These notes report only estimates from a machine-learned model of what the named methods would give, not calculations or measurements. Some random noise has been added.

We consider a N–Ru defect pair (N_i–Ru_i) in 2H-WSe2, for which the surrogate DFT-HSE06 pair binding energy (neutral pair from neutral constituents, energy released on pairing) is about 2.29 eV.
The surrogate r2SCAN+rVV10 functional places the interfacial work of separation (both surfaces relaxed, impurity retained by the one that binds it more strongly) for Sn(100)/rhombohedral trifluoride-type AlF3(01-12) with phosphorus at 13.5 atoms per nm² between film and substrate (remark: this method failed a lab check: a work of adhesion's change between two substrates) at 0.5 J m-2.
Estimated binding energy (positive if they attract) (between neutral defects) for the S_Si-Mo_Si associate in Si (surrogate DFT-HSE06): about 2.63 eV.
For ruthenium at an interstitial site at the interface that Si(111) forms with Gd5Si3 (remark: an idealized interface), we find the surrogate DFT-r2SCAN segregation energy per atom (most stable interface position minus a position inside the semiconductor) to be -2.82 eV.
Property: interstitial detachment energy (cost of moving the added interstitial far from the cluster, all species neutral); system: the vacancy-centred Ge2V cluster in elemental silicon-I after capturing one boron atom in an interstitial position; surrogate DFT-HSE06 value: 6.88 eV.
The surrogate DFT-r2SCAN result for the bulk-to-interface segregation energy of the carbon interstitial at the buried interface of YB12 (relaxed from COD 2310102)-covered Si(110) (remark: an idealized interface) is -2.1 eV.
The surrogate DFT-HSE06 functional places the binding energy (positive if they attract) (between neutral defects) for a Mn_Zn-Ag_i pair in cubic ZnS at 0.7 eV.
The pair binding energy (energy of the isolated neutral defects minus that of the neutral pair) obtained with surrogate DFT-HSE06 for a defect pair in single-layer MoS2 with the chlorine adatom next to one arsenic atom in place of a host S atom is 1.9 eV.
What does surrogate DFT-HSE06 give for the pairing energy (neutral pair from neutral constituents, positive = bound) of V(O)-C(Zn) in ZnO (zinc oxide)? 0.93 eV.
When a defect pair of a Si dopant on an O site and a Nb interstitial in wurtzite ZnO is treated with surrogate DFT-HSE06, the association energy (positive means attraction) for neutral defects is 3.3 eV.
The short answer is that the surrogate r2SCAN+rVV10 relaxed work of separation for the Pd(001)/wurtzite-type ZnO(10-10) boundary decorated with a sheet density of 1.2e15 nitrogen atoms per cm² (remark: this method failed a lab check: a work of adhesion's change between two substrates) is 0.29 J m-2.
The surrogate r2SCAN+rVV10 number for the impurity-modified work of separation of Ta(110) on Fe2P-type Pd2Si(10-11) with a sheet density of 5.9e14 chlorine atoms per cm² where the two meet (remark: this method has passed no lab check, and failed one on pairs that react) is about 0.8 J m-2.
Result for interstitial Li next to interstitial Nb in zinc-blende CdTe (F-43m), surrogate DFT-HSE06 level, binding energy (positive if they attract) (between neutral defects): 0.6 eV.
Note that the surrogate DFT-r2SCAN bulk-to-interface segregation energy for a single chlorine interstitial at the junction of Zr5Si3 and Ge(110) (remark: an idealized interface) is -4.2 eV.
Q: What is the surrogate DFT-HSE06 complex binding energy (energy cost of separating the pair) for neutral defects for the (Pd$_\text{Sn}$ + H$_\text{i}$) complex in rutile SnO$_{2}$ (No. 136)? A: 2.6 eV.
Evaluating the segregation energy (final minus initial energy as the dopant leaves the semiconductor interior for the best interface site) for arsenic on a host lattice site where PtIn2 meets Si(100) (remark: an idealized interface) with surrogate DFT-r2SCAN gives about -0.3 eV.
